Compound, Symmetry, Case, Method, Remark, (+/0) level's depth below the conduction band minimum [eV]
Y2(CN2)3, C2/m, interstitial Cu, ML-r²SCAN with HSE06 band edges, further charges may be stable, 0.71